Estimated by a model fitted to DFT

crystal, method, remark, work of separation [J m-2]
cubic ZrIr₃(111) grown on tetragonal ZnF₂(101), surrogate r2SCAN+rVV10, this method failed a lab check: work of separation, 1.5
orthorhombic Ir₂Si(010) grown on cubic CdTe(110), surrogate r2SCAN+rVV10, this method failed a lab check: work of separation, 1.4
bcc K(110) grown on rhombohedral YOF(0001), surrogate r2SCAN+rVV10, this method failed a lab check: work of separation, 0.3
Co(0001)/Li₂O(110) interface, surrogate r2SCAN+rVV10, this method failed a lab check: a work of adhesion's change between two substrates, 1.3